Values estimated by a neural network

When Ti$_{9}$HoCa$_{2}$ in R$\bar{3}$m, no. 166 is calculated with ML-r2SCAN, the colour CIELAB (L*) is 79.9. When Sc$_{4}$Si$_{3}$Sn in Pmm2, no. 25 is calculated with ML-r2SCAN, the colour CIELAB (L*) is 72.9. We ran ML-r2SCAN on YAl2Pt9 in P4/mmm and found that its colour CIELAB (L*) is 81.6. We ran ML-r2SCAN on YSbAs in I4/mmm, no. 139 and found that its colour CIELAB (L*) is 71.5. We ran ML-r2SCAN on AgIr$_{2}$Ba$_{6}$ in P$\bar{3}$1m, no. 162 and found that its colour CIELAB (L*) is 67.9. We ran ML-r2SCAN on Cu$_{5}$BiTePd$_{10}$Se$_{3}$ in P$\bar{3}$m1, no. 164 and found that its colour CIELAB (L*) is 76.6. We ran ML-r2SCAN on Y2MgPt3Au4 in P-4m2 and found that its colour CIELAB (L*) is 77.0. We ran ML-r2SCAN on Al$_{4}$Ti$_{2}$Zr in I4/mmm, no. 139 and found that its colour CIELAB (L*) is 76.4. We ran ML-r2SCAN on Rh$_{9}$CrV$_{2}$La$_{9}$ in Cmcm, no. 63 and found that its colour CIELAB (L*) is 78.0. We ran ML-r2SCAN on Pt$_{5}$Sc$_{6}$Se in P$\bar{3}$, no. 147 and found that its colour CIELAB (L*) is 72.2. We ran ML-r2SCAN on In$_{2}$PtSr$_{3}$ in Cmmm, no. 65 and found that its colour CIELAB (L*) is 78.9. We ran ML-r²SCAN+rVV10 on Hf$_{2}$SbSe$_{6}$ in C2/m, no. 12 and found that its colour CIELAB (L*) is 64.4.